# A fitted model's guesses for materials that may not exist

BaOsSe4(001) surface (space group I41/a) by ML-DFT-r2SCAN => filled surface states above valence top 0.144 eV
KNaBaGa2O2N2 (space group C2), (001) surface by ML-DFT-r2SCAN => filled surface states above valence top 0.177 eV
Sr3LuRhO6(10-14) surface (space group R-3c) by ML-DFT-r2SCAN => filled surface states above valence top 0.194 eV
Lu3CuSiS7(010) surface (space group Pbcn) by ML-DFT-r2SCAN => filled surface states above valence top 0.335 eV
Sr8Al4Si5As8N8(110) surface (space group P-1) by ML-DFT-r2SCAN => filled surface states above valence top 0.170 eV
CrTiVO6(100) surface (space group P42nm) by ML-r²SCAN+U => filled surface states above valence top 0.331 eV
Mg2Sn3O8(31-1) surface (space group C2/m) by ML-DFT-r2SCAN => filled surface states above valence top 0.55 eV
GaAsO4(001) surface (space group Pmmn) by ML-DFT-r2SCAN => filled surface states above valence top 0.347 eV
Cs3PdCl5(312) surface (space group I4/mcm) by ML-r²SCAN+U+rVV10 => filled surface states above valence top 0.300 eV
Sr7Ho2S10 (space group Fm-3m), (100) surface by ML-r²SCAN+rVV10 => filled surface states above valence top 0.198 eV
NiNb2N4(001) surface (space group P-1) by ML-DFT-r2SCAN => filled surface states above valence top 0.177 eV
GaGe3N5(10-1) surface (space group C2/m) by ML-DFT-r2SCAN => filled surface states above valence top 0.214 eV